Machine-learned estimates follow: all values approximate what the named method would give, and none is a calculation or measurement. Some random noise has been added.

We report the ML-HSE06 pair stabilization energy (energy saved by combining two neutral defects into a neutral complex) for the 1NN complex of a single S atom replacing Ge with a single Pt interstitial in SiGe, ordered as zinc blende (the real alloy is random) as 1.7 eV.
For the neutral-pair binding energy for the nearest-neighbour configuration of Zn substituting for Ge and Hf at an interstitial site in Ge, the ML-HSE06 value is about 2.0 eV.
Applied to the nearest-neighbour pair of a single Li atom replacing Si and Co occupying one Si site in silicon, ML-HSE06 gives the complex binding energy (sum of the two neutral formation energies minus that of the neutral pair) as 1.41 eV.
The value we adopt for the ML-HSE06 pair binding strength (energy by which the neutral pair lies below its separate neutral constituents) of a complex of an interstitial vanadium atom and one Au atom in an interstitial position at nearest-neighbour separation in SiGe, ordered as zinc blende (the real alloy is random) is 1.4 eV.
This section concerns the 1NN complex of the As-on-Si substitution with Se occupying one Si site in Si (Fd-3m), whose pairing energy (isolated neutral defects minus neutral pair, positive if bound) in ML-HSE06 is 0.1 eV.
In the ML-HSE06 description of the defect in Ge (Fd-3m) made by adding an extra Ag atom between lattice sites to the vacancy-centred S4V cluster (remark: all defects neutral), the incremental interstitial binding energy is 2.3 eV.
Modelling Y at a site normally held by Si paired with a single F atom replacing Si at nearest-neighbour distance in SiGe (remark: all defects neutral) with ML-HSE06, one finds that the defect-pair binding energy is 3.1 eV.
For a single Ag interstitial trapped by the vacancy-centred Bi2V cluster in Si (Fd-3m) (remark: all defects neutral), ML-HSE06 gives the stepwise interstitial binding energy as 3.0 eV.
ML-HSE06 predicts the interstitial trapping energy for Ge containing one B atom in an interstitial position attached to a monovacancy with four Si substituted in its first shell (remark: all defects neutral) to be 6.1 eV.
Note on a vacant site bordered by one P and two Be in substitutional positions in Ge: vacancy-dopant cluster binding energy (amount by which the neutral cluster lies below all its isolated neutral parts) with ML-HSE06 is 2.7 eV.
Using ML-HSE06, we find that the binding energy (cost of moving the two defects far apart, all species neutral) for the nearest-neighbour pair of H on a host lattice site and the Ta_Ge substitutional defect in germanium is 2.4 eV.
The table lists the ML-HSE06 total vacancy-dopant binding energy for a complex of one vacancy and two As and two Sb on adjoining lattice sites in Si (Fd-3m) (remark: all defects neutral) as about 6.49 eV.
The value we adopt for the ML-HSE06 binding energy (neutral pair relative to its separate neutral parts, positive if bound) of the 1NN complex of an interstitial Ta atom with the Ca-on-Ge substitution in germanium is 2.00 eV.
